compound, space group, theory, ε_s
La2TiVO6, C2/c, ML-r2SCAN+U and HSE06, 29.8
ZnCr2TiO6, Pm-3n, ML-PBEsol+U, 18.4
ordered Sn0.25Ge0.75S, Immm, ML-r2SCAN and HSE06, 57.6
Lu2Bi3Sb3Te12, C2, ML-r2SCAN and r2SCAN+rVV10, 59.4